Estimates from a network trained on simulations for possibly hypothetical materials (not simulated directly).

With ML-r2SCAN, we obtain for sodium holmium tetrafluoride (NaHoF4) in No. 12 (T = 300 K) a κph of 2.63 W/(m K).